Rough figures, taken from calculations and perturbed at random

| crystal | system | method | energy of the 0/-1 transition below the conduction band bottom [eV] |
|---|---|---|---|
| polar orthorhombic HfO2 | Zr on Hf's site | approximate HSE06 | 0.24 |